- double-layer Ta2TiSe7: ML-r2SCAN+rVV10 (remark: this method failed a lab check) work of separation W_sep 0.337 J/m^2
- monolayer WSe2 on HfTe2: ML-r2SCAN+rVV10 ideal work of separation (unrelaxed) 0.26 J/m^2
- Ba4SrSc3TiTeO14 [P21/c]: ML-r2SCANh (remark: without LO-TO splitting) highest optical phonon frequency at Γ 765 1/cm
- BeV2O6 [Pbcn], Pd on Be's site: ML-r2SCAN with HSE06 band edges (remark: further charges may be stable) (+/0) CTL above the VBM 2.16 eV
- Rb5NaAs2 [P63/mmc]: ML-r2SCAN+rVV10 m_e* 0.167 m_0
- Zn2Al3Si2 [C2/m]: ML-r²SCAN estimated bandgap energy 0.00 eV
- TiCoNiSn [F-43m], (100) surface: ML-RPBE hydrogen adsorption energy calculated with the RPBE functional -0.56 eV
- Er [Im-3m], dilute solid solution of zirconium: ML-r²SCAN heat of solution ΔH_sol from the pure element 0.61 eV
- Cd0.875Mg0.125S0.9375Te0.0625–Zn0.125Mg0.875S0.25Se0.75 heterointerface on a (001) GaAs substrate: ML-HSE06 + spin-orbit coupling (remark: this method failed a lab check) conduction band offset E_c(Zn0.125Mg0.875S0.25Se0.75) − E_c(Cd0.875Mg0.125S0.9375Te0.0625) 1.05 eV
- amorphous Ni-Co-B alloy (36 at.% Co and 27 at.% B, balance Ni): ML-r²SCAN (remark: a learned potential made the glass) density 8.17 g/cm³
- C9H16BNS [Cc]: ML-r²SCAN r2SCAN high-frequency relative permittivity 2.70
- P63/mmc MoSe2(0001) on P4mm PbTiO3(210): ML-r2SCAN+rVV10 with HSE06 band edges valence band offset E_v(MoSe2) − E_v(PbTiO3) 0.33 eV
- a-Si20.1Hf14.3Ca1.4O52N12.2: ML-r2SCAN+rVV10 (remark: a learned potential made the glass) density 5.32 g/cm³
- BaLa2O4 [Pnma], O monovacancy (V(O)): ML-HSE (remark: further charges may be stable) (+/0) CTL above the VBM 4.27 eV
- Cu2PO5 [Pnma]: ML-r2SCAN+rVV10 estimated bandgap energy 0.07 eV
- KYO2 [P63/mmc]: ML-r²SCAN static dielectric constant 12.8